Cs4Rb2As6Pd3 [R3m]; ML-r²SCAN+rVV10 shifted to the HSE06 gap; ideal solar cell efficiency for a 0.5 μm thick absorber with direct absorption only: 24 %
Sr3(SH)4S [C2]; ML-r²SCAN+rVV10 shifted to the HSE06 gap; ideal solar cell efficiency for a 0.5 μm thick absorber with direct absorption only: 0 %
GaBa2F8 [P-1]; ML-r²SCAN+rVV10 shifted to the HSE06 gap; ideal solar cell efficiency for a 0.5 μm thick absorber with direct absorption only: 6 %
Sr2ZnSi2O7 [P21/c]; ML-r²SCAN shifted to the HSE06 gap; ideal solar cell efficiency for a 0.5 μm thick absorber with direct absorption only: 0 %
P13H19NO5 [P21]; ML-r²SCAN+rVV10 shifted to the HSE06 gap; ideal solar cell efficiency for a 0.5 μm thick absorber with direct absorption only: 4 %
Be7Si2O11 [Pna21]; ML-r²SCAN shifted to the HSE06 gap; ideal solar cell efficiency for a 0.5 μm thick absorber with direct absorption only: 0 %
C7H8O4 [P21/c]; ML-r²SCAN+rVV10 shifted to the HSE06 gap; ideal solar cell efficiency for a 0.5 μm thick absorber with direct absorption only: 0 %
K2HfO2S [C2/m]; ML-r²SCAN shifted to the HSE06 gap; ideal solar cell efficiency for a 0.5 μm thick absorber with direct absorption only: 0 %